Predictions of a model fitted to DFT (not simulated directly).

[ML-r²SCAN] Mo3Os/SiGe(001) interface: interface energy = 0.93 J/m²
[ML-r²SCAN] VCoSi/Si(001) interface: interface energy = 1.66 J/m²